Throughout this document, values are a machine-learned model's estimates of what the named functional would produce, not calculations or measurements. Some random noise has been added.

The ML-predicted HSE06 data give the neutral-state binding energy for an interstitial Li atom immediately neighbouring the P-on-Sb substitution in GaSb as about 0.4 eV.
The entry for a pair of adjacent defects in TiO2 (P42/mnm) comprising an interstitial Hf atom and the Te-on-O substitution (remark: all defects neutral) records the ML-predicted HSE06 defect-defect binding energy as -0.8 eV.
With exchange and correlation described by ML-predicted HSE06, the neutral binding energy (referenced to the two isolated neutral defects, positive if pairing is favoured) for a pair of adjacent defects in bixbyite Y2O3 comprising a single S interstitial and Ga at a site normally held by Y is 2.0 eV.
If you need the pair binding energy for a single O vacancy in BeO (P63mc) after capturing a single N interstitial (remark: all defects neutral), ML-predicted HSE06 gives 8.8 eV.
For the 1NN complex of the C_i defect with a single Cu interstitial in wurtzite GaN, the neutral binding energy (referenced to the two isolated neutral defects, positive if pairing is favoured) expected from ML-predicted HSE06 is about 2.0 eV.
[ML-predicted HSE06] The defect-pair binding energy for Pd substituting for Ga in the first coordination shell of Na at an interstitial site in zinc-blende GaP (remark: all defects neutral) is 0.81 eV.
If ML-predicted HSE06 is used for a pair of adjacent defects in SrTiO3 comprising Na at a site normally held by Ti and one Y atom in place of a host Ti atom, the resulting binding energy (drop in energy from two distant neutral defects to one neutral pair) is -1.4 eV.
